compound  space group  case  functional  mean in-plane tensile surface stress [N/m]
Ti8Re3Pt7W7  P4/nmm  (110) surface  ML-r2SCAN  3.16
Ti3Si  P42/n  (231) surface  ML-r2SCAN  0.99
(110) PdSrSi surface  P213  -  ML-r2SCAN  0.41
(331) IrCu6O8Cl surface  Fm-3m  -  ML-r2SCAN  0.53
ZnIr  P4/mmm  (113) surface  ML-r2SCAN  2.96
(01-13) Bi2Ni2Zr2KSb surface  P3m1  -  ML-r2SCAN  0.60
(010) VNaZnO4 surface  Pnma  -  ML-r2SCAN  -0.12
(001) FeSbS3 surface  Pnma  -  ML-r2SCAN+rVV10  0.23
(0001) SnInTb surface  P63/mmc  -  ML-r2SCAN  0.55
Ga2B3Ir  P63/mmc  (20-21) surface  ML-r2SCAN  1.78
(110) Al3AgNi2 surface  P4/mmm  -  ML-r2SCAN  3.10
CuNiCo4Se8  F-43m  (111) surface  ML-r2SCAN+rVV10  -0.12